# Approximate values from a learned model for known or invented materials

With ML-DFT (PBEsol), we obtain for the (001) facet of AlSe3Zr3 (P21/m) a work function Φ of 4.6 eV.